Estimated by a model fitted to DFT

At the ML-predicted r²SCAN level, interstitial Cu diffusion in 3C-SiC (F-43m) (+2 charge state) shows a migration barrier of 1.92 eV.